Machine-learning estimates, not calculations

wurtzite GaN (space group P63mc), Be_Ga–Mo_Ga pair | ML-HSE06 (remark: shallow levels aren't counted) | acceptor level (0/-1) below Ec: 0.25 eV
Si (space group Fd-3m), interstitial Sc diffusion, diamond-cubic, neutral | estimated HSE06 | migration barrier: 1.95 eV
4H-SiC, Ti_C–Mn_i pair | ML-estimated HSE06 | association energy for neutral pair from neutral constituents (positive = bound): 0.79 eV
m-ZrO2, C_Zr–Ga_Zr pair | estimated HSE06 | association energy for Fermi level at the conduction band minimum (positive = bound): -0.04 eV
alpha-Al2O3 (space group R-3c), Mn_Al–Mo_Al pair | ML-estimated HSE06 (remark: shallow levels aren't counted) | triple acceptor level (-2/-3) above Ev: 7.71 eV
ZnS (space group F-43m), interstitial Sn diffusion, zinc-blende, +2 charge state | ML-predicted HSE06 | migration barrier: 1.05 eV
GaAs (space group F-43m), interstitial Pd diffusion, zinc-blende, +2 charge state | ML-predicted r2SCAN | migration barrier: 0.65 eV
beta-Ga2O3, Te_O–N_i pair | ML-predicted HSE06 | association energy for (Te_O–N_i)^-1 formed from Te_O^0 + N_i^-1 (positive = bound): 0.15 eV
B1 MgO, Ag_Mg–N_i pair | ML-estimated HSE06 | association energy for (Ag_Mg–N_i)^-2 formed from Ag_Mg^-1 + N_i^-1 (positive = bound): -0.23 eV
A-La2O3, Hf_La–S_O pair | estimated HSE06 | association energy for neutral pair from neutral constituents (positive = bound): 0.66 eV
wurtzite ZnO (space group P63mc), Cu_Zn–Ti_Zn pair | estimated HSE06 | association energy for Fermi level at the valence band maximum (positive = bound): -0.03 eV
bixbyite In2O3 (space group Ia-3), Nb on In's site next to interstitial F | surrogate HSE06 | association energy for neutral pair from neutral constituents (positive = bound): 2.63 eV